Machine-learning estimates, not calculations

- ferroelectric orthorhombic HfO₂, Hf-site Ti adjacent to Hf-site Be: ML-predicted hybrid DFT (HSE06) binding energy (positive if they attract) (Be_Hf(0) + Ti_Hf(0) → Be_Hf–Ti_Hf(0)) 0.55 eV
- zinc-blende SiC, C-site As adjacent to C-site Al: estimated hybrid DFT (HSE06) binding energy (positive if they attract) (Al_C(+1) + As_C(+1) → Al_C–As_C(+2)) -0.06 eV
- θ-Al₂O₃ in C2/m, No. 12, Fe interstitial adjacent to O-site F: estimated hybrid DFT (HSE06) binding energy (positive if they attract) (F_O(-1) + Fe_i(0) → F_O–Fe_i(-1)) 1.07 eV